Learned estimates of DFT results for real and hypothetical materials (not first-principles results):

crystal & functional & remark & result \\
\hline
orthorhombic Sn2S3(001)/cubic Y2O3(110) & ML-r²SCAN+rVV10 with HSE06 band edges & - & VBO (Sn2S3 − Y2O3) 2.17 eV \\
P4/nmm SnO(001) on R-3m RbLaS2(0001), fit 2 & ML-r²SCAN+rVV10 with HSE06 band edges & - & VBO (SnO − RbLaS2) -0.08 eV \\
Pmc21 AlInN2(110) [wurtzite (10-10)] on P63mc PbI2(0001) [4H polytype] & ML-r²SCAN+rVV10 with HSE06 band edges & - & VBO (AlInN2 − PbI2) 0.86 eV \\
SiC(111)B [F-43m]/cubic CsF(100) & ML-r²SCAN+rVV10 with HSE06 band edges & - & VBO (SiC − CsF) 4.01 eV \\
Cmcm Sr3Sn2O7(100) on Cmc21 SrBi2Ta2O9(100) & ML-r²SCAN+rVV10 with HSE06 band edges & - & VBO (Sr3Sn2O7 − SrBi2Ta2O9) -0.14 eV \\
Fd-3m Si(110) on P213 ZrOS(110) & ML-r²SCAN+rVV10 with HSE06 band edges & - & VBO (Si − ZrOS) 2.20 eV \\
Pm-3m KMgF3(110) on P63/mmc BN(0001) & ML-r²SCAN+rVV10 with HSE06 band edges & - & VBO (KMgF3 − BN) -3.93 eV \\
P63/mmc MoSe2(0001) on Cm ScAl3N4(010) [wurtzite (11-20)] & ML-r²SCAN+rVV10 with HSE06 band edges & - & VBO (MoSe2 − ScAl3N4) 0.83 eV \\
trigonal CaCd2Sb2(0001)/orthorhombic AlGaN2(010) [wurtzite (10-10)] & ML-r²SCAN+rVV10 with HSE06 band edges & - & VBO (CaCd2Sb2 − AlGaN2) 2.21 eV \\
cubic Si(100)/tetragonal CdSiAs2(110) & ML-r²SCAN+rVV10 with HSE06 band edges & - & VBO (Si − CdSiAs2) 0.18 eV \\
cubic BaS(100)/cubic InSb(100), lattice match 2 & ML-r²SCAN+rVV10 with HSE06 band edges & - & VBO (BaS − InSb) -2.16 eV \\
cubic ZnSe(100)/cubic CdTe(111)B & ML-r²SCAN+rVV10 with HSE06 band edges & - & VBO (ZnSe − CdTe) -0.27 eV \\
half-Heusler VFeSb(110)/cubic BaF2(110) & ML-r²SCAN+rVV10 with HSE06 band edges & - & VBO (VFeSb − BaF2) 5.81 eV \\
R-3m CaCN2(01-12) on Cc Cu2SnS3(010) & ML-r²SCAN+rVV10 with HSE06 band edges & - & VBO (CaCN2 − Cu2SnS3) -1.71 eV \\
Ruddlesden-Popper Ca3Ti2O7(100)/tetragonal CuBSe2(103) & ML-r²SCAN+rVV10 with HSE06 band edges & - & VBO (Ca3Ti2O7 − CuBSe2) -1.30 eV \\
P42/mnm GeO2(100) on I41/amd TiO2(101) & ML-r²SCAN+rVV10 with HSE06 band edges & - & VBO (GeO2 − TiO2) -0.27 eV \\
C2/m In2Ge2O7(010) on R3m InSe(0001) & ML-r²SCAN+rVV10 with HSE06 band edges & - & VBO (In2Ge2O7 − InSe) -1.81 eV \\
I222 Ag2BaSnSe4(001) on I4/mmm Sr4P2O(001) & ML-r²SCAN+rVV10 with HSE06 band edges & - & VBO (Ag2BaSnSe4 − Sr4P2O) 0.44 eV \\
orthorhombic AlInN2(010) [wurtzite (10-10)]/trigonal Ho2O2Se(0001) & ML-r²SCAN+rVV10 with HSE06 band edges & 4f levels left out & VBO (AlInN2 − Ho2O2Se) -0.86 eV \\
rhombohedral B(01-12)/cubic BeSe(110) & ML-r²SCAN+rVV10 with HSE06 band edges & - & VBO (B − BeSe) 1.43 eV \\
tetragonal MgF2(110)/tetragonal CuAlS2(110) & ML-r²SCAN+rVV10 with HSE06 band edges & - & VBO (MgF2 − CuAlS2) -5.69 eV \\
tetragonal BaTe3(001)/cubic PbS(100) & ML-r²SCAN+rVV10 with HSE06 band edges & - & VBO (BaTe3 − PbS) -1.50 eV \\
trigonal CaCd2Sb2(10-11)/fluorite ThO2(110) & ML-r²SCAN+rVV10 with HSE06 band edges & - & VBO (CaCd2Sb2 − ThO2) 3.82 eV \\
rhombohedral InF3(01-12)/tetragonal InGaP2(001) [zincblende (100)] & ML-r²SCAN+rVV10 with HSE06 band edges & - & VBO (InF3 − InGaP2) -5.40 eV \\
orthorhombic Ca2SiO4(100)/cubic Ge(111) & ML-r²SCAN+rVV10 with HSE06 band edges & - & VBO (Ca2SiO4 − Ge) -3.19 eV \\
cubic Rb2PtCl6(110)/cubic CdS(110) & ML-r²SCAN+rVV10 with HSE06 band edges & - & VBO (Rb2PtCl6 − CdS) -1.49 eV \\
rhombohedral MoS2(0001)/tetragonal Ga2AsP(112) [zincblende (110)] & ML-r²SCAN+rVV10 with HSE06 band edges & - & VBO (MoS2 − Ga2AsP) -0.23 eV \\
cubic GeTe(100)/tetragonal Ba2SnO4(001) & ML-r²SCAN+rVV10 with HSE06 band edges & - & VBO (GeTe − Ba2SnO4) 3.13 eV \\
trigonal CaMg2Bi2(10-11)/β-ThCl4(101) & ML-r²SCAN+rVV10 with HSE06 band edges & - & VBO (CaMg2Bi2 − ThCl4) 4.84 eV \\
Pnna SnWO4(010) on Fm-3m LiF(100) & ML-r²SCAN+rVV10 with HSE06 band edges & - & VBO (SnWO4 − LiF) 4.20 eV \\
orthorhombic ScAlN2(100) [wurtzite (11-20)]/tetragonal CuGaS2(101) & ML-r²SCAN+rVV10 with HSE06 band edges & - & VBO (ScAlN2 − CuGaS2) -0.62 eV \\
Fm-3m CaS(100) on Cmcm CaPtO3(011) & ML-r²SCAN+rVV10 with HSE06 band edges & - & VBO (CaS − CaPtO3) 0.37 eV \\